Calculated results with some random noise added

compound	space group	case	functional	remark	result
4H-SiC	-	one B atom in place of a host C atom paired with P occupying one C site at nearest-neighbour distance	approximate HSE06	-	binding energy with pair and constituents neutral 2.87 eV
zinc-blende GaAs	-	1NN complex of substitutional Cu on the Ga site with Sn on the Ga sublattice	approximate HSE06	-	0/-1 level, VBM-referenced -0.11 eV
β-Ga2O3	-	Fe_Ga-N_O complex	approximate HSE06	-	equilibrium binding energy at the conduction band's bottom -0.66 eV
ZrSiO4	I41/amd	nearest-neighbor pair of interstitial hydrogen and aluminum on the silicon site	approximate HSE06	-	binding energy associated with Al_Si(-1) + H_i(-1) → Al_Si–H_i(-2) -0.15 eV
wurtzite BeO	P63mc	one Li atom in place of a host Be atom and F at a site normally held by O on neighbouring sites	approximate HSE06	-	binding energy evaluated at mid-gap 1.47 eV
wurtzite ZnO	-	1NN complex of Na substituting for Zn with a single In atom replacing Zn	approximate HSE06	a level of Na_Zn may be missing	binding energy, neutral complex from neutral partners 3.29 eV
monoclinic HfO2	-	Lu_Hf-N_O complex	approximate HSE06	the host may rearrange around Lu_Hf–N_O(+5); Lu_Hf–N_O(+5) may not be converged; N_O(+5) may not be converged	binding energy of the pair in charge state +5 1.28 eV
LaAlO3	R-3c	diffusing Zr interstitials [+4], rhombohedral	approximate r2SCAN	In r2SCAN a form with the displaced host atom further from the guest, or the host further rearranged, lies up to 0.5 eV below the lowest compact form	kinetic barrier to long-range diffusion (in all three dimensions) 3.18 eV
baddeleyite (ZrO2)	-	1NN complex of Hf substituting for Zr with an empty O lattice site	approximate HSE06	-	binding energy (positive if they attract) (Fermi level at mid-gap) -0.47 eV
hafnon, HfSiO4	-	diffusing Fe interstitials in the +3 charge state, unpaired electrons: 5	approximate HSE06	-	migration enthalpy (along [0 0 1]) 0.62 eV
zinc-blende BN	-	nearest-neighbour pair of the O-on-N substitution and S occupying one N site	approximate HSE06	-	neutral binding energy 2.04 eV
Hf0.5Zr0.5O2 in hafnia's polar orthorhombic form, with Hf and Zr in alternate (001) planes	-	W_Hf-Y_Hf complex	approximate HSE06	some electrons of W_Hf–Y_Hf(-4) may be the host's own; some electrons of W_Hf(-3) may be the host's own	charge-conserving binding energy for W_Hf(-3) + Y_Hf(-1) → W_Hf–Y_Hf(-4) 0.05 eV
α-Al2O3	-	Zn_Al-Zr_Al pair	approximate HSE06	-	binding energy, neutral complex from neutral partners 5.84 eV
WSe2	-	Na_int^+1, bulk 2H	approximate HSE06	r2SCAN's barrier changed by -0.11 eV from the smaller supercell to the larger, so it may not be converged in the cell's size	hopping barrier for long-range diffusion (within the (0 0 1) plane) 0.77 eV
Cu2O	Pn-3m	+1 state of Na atom at an interstitial site, cuprite	approximate HSE06	-	hopping barrier for long-range diffusion (in all three dimensions) 0.18 eV
CaF2	Fm-3m	complex of a vacancy on the Ca site and the Ca vacancy	approximate HSE06	v_Ca–v_Ca(-4) may not be converged	binding energy for v_Ca(-2) + v_Ca(-2) → v_Ca–v_Ca(-4) -2.37 eV
wurtzite AlN	-	Al monovacancy directly beside the Sc-on-Al substitution	approximate HSE06	Sc_Al–v_Al can rearrange into a lower defect; v_Al can rearrange into a lower defect	binding energy (positive if they attract) (Sc_Al(0) + v_Al(-2) → Sc_Al–v_Al(-2)) 0.28 eV
germanium	-	complex of a vacancy on the Ge site and interstitial F	approximate HSE06	-	binding energy (attraction positive) for v_Ge(-1) + F_i(+1) → v_Ge–F_i(0) 1.77 eV
MoS2	P63/mmc	interstitial B diffusion, bulk 2H, charge +1	approximate HSE06	-	kinetic barrier to long-range diffusion (within the (0 0 1) plane) 0.8 eV
zinc-blende GaSb	-	C_i, q = 0	approximate r2SCAN	-	hopping barrier for long-range diffusion (in all three dimensions) 0.17 eV
sphalerite ZnTe	-	Al-on-Zn substitution next to Cl occupying one Te site	approximate HSE06	Al_Zn–Cl_Te(-2) can rearrange into a lower defect; the host may rearrange around Al_Zn–Cl_Te(-2); Al_Zn–Cl_Te can rearrange into a lower defect; the host may rearrange around Cl_Te(-1)	binding energy (positive if they attract) (Al_Zn(+1) + Cl_Te(-1) + 2 e⁻ → Al_Zn–Cl_Te(-2)) 0.42 eV
rutile SnO2	-	gallium substituting for tin paired with zinc on the tin site	approximate HSE06	the host may rearrange around Ga_Sn–Zn_Sn(0); the host may rearrange around Ga_Sn–Zn_Sn(-1)	(0/-1) level measured from the valence band maximum 1.36 eV
zinc-blende AlAs	F-43m	nearest-neighbor pair of an aluminum vacancy and beryllium on the aluminum site	approximate HSE06	Be_Al–v_Al can rearrange into a lower defect; v_Al can rearrange into a lower defect	binding energy (positive if they attract) (Be_Al(-1) + v_Al(-2) → Be_Al–v_Al(-3)) -0.29 eV
rock-salt MgO	-	nearest-neighbor pair of interstitial H and Ti in place of one Mg atom	approximate HSE06	-	+3/+2 thermodynamic level below the CBM 3.99 eV
tetragonal SrTiO3	I4/mcm	extra H atom between lattice sites immediately neighbouring an extra H atom between lattice sites	approximate HSE06	sensitive to the host's soft mode; the perfect host can distort, which the reference lacks	binding energy (positive if they attract) (H_i(+1) + H_i(+1) → H_i–H_i(+2)) 0.04 eV
Y2O3	-	Al_i with charge +3, bixbyite	approximate r2SCAN	-	hopping barrier for long-range diffusion (in all three dimensions) 1.99 eV
orthorhombic NiSi	-	Mn_Ni + V_Ni complex	approximate r2SCAN	-	migration energy (in all three dimensions) 2.49 eV
GeO2	-	Na on interstitial sites in the +1 charge state, rutile	approximate r2SCAN	-	rate-limiting migration barrier (along [0 0 1]) 0.16 eV
wurtzite GaN	P63mc	nearest-neighbor pair of interstitial F and substitutional Cd on the Ga sublattice	approximate HSE06	Cd_Ga–F_i can rearrange into a lower defect; F_i can rearrange into a lower defect	energy gain upon Cd_Ga(-1) + F_i(+1) → Cd_Ga–F_i(0) 0.57 eV
SiGe, ordered as zinc blende (the real alloy is random)	-	V_Ge-H_i complex	approximate HSE06	v_Ge–H_i(-2) can rearrange into a lower defect; v_Ge(-1) can rearrange into a lower defect	reaction energy gain for v_Ge(-1) + H_i(-1) → v_Ge–H_i(-2) 1.71 eV
In0.5Ga0.5As, with In and Ga in alternate (001) planes (the real alloy is mostly random)	-	complex of Te replacing an As atom and a vacant In site	approximate HSE06	v_In can rearrange into a lower defect	pair binding energy for a Fermi level at the valence band's top 0.96 eV
SiO2	P3221	Pd migration by the interstitial mechanism, α-quartz, charge +1, unpaired electrons: 1	approximate r2SCAN	-	migration enthalpy (along [0 0 1]) 0.27 eV